Compound  Symmetry  Theory  Result
ScAl₂Cu₂Bi₄Pd₁₀  Pmma, #51  ML-DFT-r2SCAN  plasma frequency 3.8 eV
SrAu₄Si₂  Cmmm, #65  ML-DFT-r2SCAN  plasma frequency 5.9 eV
SrPt₂Al₂  P4/nmm, #129  ML-DFT-r2SCAN  plasma frequency 4.8 eV
Hf6VZn5GaPt5  Immm  ML-DFT-r2SCAN  plasma frequency 2.3 eV
Ho₃Ni₆Ga₂  R3m, #160  ML-DFT-r2SCAN  plasma frequency 2.2 eV
Ba6Pd2PtS  R3  ML-DFT-r2SCAN  plasma frequency 1.5 eV
Ag2Au2Zn3  C2/m  ML-DFT-r2SCAN  plasma frequency 7.7 eV
LaZr₄Mg₂  Cmmm, #65  ML-DFT-r2SCAN  plasma frequency 3.0 eV
KAuGa₃  I4mm, #107  ML-DFT-r2SCAN  plasma frequency 5.8 eV
ScNiRh₄Ga₂  C222, #21  ML-DFT-r2SCAN  plasma frequency 2.7 eV
Co₂₃OsPt₈  Amm2, #38  ML-DFT-r2SCAN  plasma frequency 4.4 eV
Ba2Au4Sn3Bi  P-4m2  ML-DFT-r2SCAN  plasma frequency 4.2 eV
UTaGe₂Sb₂  P4mm, #99  ML-DFT-r2SCAN  plasma frequency 2.7 eV
ScZn₄Mo₃  R3̄m, #166  ML-DFT-r2SCAN  plasma frequency 3.4 eV
Mg16Hg8Rh5O15  P4mm  ML-DFT-r2SCAN  plasma frequency 3.2 eV
Y₄MgAl₂  R3̄m, #166  ML-DFT-r2SCAN  plasma frequency 2.4 eV
HfTi₂Ga  P4/mmm, #123  ML-DFT-r2SCAN  plasma frequency 2.8 eV
CaCo2SiAs  I4mm  ML-DFT-r2SCAN  plasma frequency 3.6 eV
BaNi₂  Immm, #71  ML-DFT-r2SCAN  plasma frequency 2.9 eV
BaSm₂Te₃  P6₃/mmc, #194  ML-r²SCAN+rVV10  plasma frequency 2.9 eV
Sr₂Al₃Sn₃P  Cmme, #67  ML-DFT-r2SCAN  plasma frequency 3.7 eV
MgCo₂P  Pnma, #62  ML-r²SCAN, from the Fermi surface  mean plasma frequency 2.2 eV
ZrZn11  I41/amd  ML-DFT-r2SCAN  plasma frequency 3.8 eV
Au₃P  Pmmn, #59  ML-DFT-r2SCAN  plasma frequency 4.1 eV
Pd5Au4Zn  Pmmm  ML-DFT-r2SCAN  plasma frequency 5.5 eV
CaLa3Ga2  Pmc21  ML-DFT-r2SCAN  plasma frequency 1.6 eV
SrRh₂Zn₂B  P4/mmm, #123  ML-DFT-r2SCAN  plasma frequency 3.8 eV
TaRhAl  Amm2, #38  ML-DFT-r2SCAN  plasma frequency 2.6 eV
ZrPdNi₄  F4̄3m, #216  ML-DFT-r2SCAN  plasma frequency 3.2 eV
Ta₆WRu₃  P2₁/m, #11  ML-DFT-r2SCAN  plasma frequency 3.6 eV
Mg₂Al₈Fe₄Cu₃  C2/c, #15  ML-DFT-r2SCAN  plasma frequency 2.2 eV
Ti₅Nb₅As₆  Amm2, #38  ML-DFT-r2SCAN  plasma frequency 2.1 eV